amorphous Si0.7Ge0.3O0.651N0.899 by ML-DFT-r2SCAN (remark: a learned potential made the glass) => ε_s 8
orthorhombic Ba3Zr2O7 (Cmc21) by ML-DFT-r2SCAN => hole mass 6 mₑ
monoclinic La2YIn4Pt2Au6 (Cm) by ML-r2SCAN+rVV10 => estimated E_gap 0.0 eV
tetragonal Zn2TcF6 (P42/mnm) by ML-DFT-r2SCAN => estimated E_gap 1.9 eV